Formula	Theory	Remark	Work of separation [J/m²]
orthorhombic PdSi(101) deposited on wurtz-stannite AgCd2GaS4(010)	ML-r²SCAN+rVV10	this method failed a lab check	1.11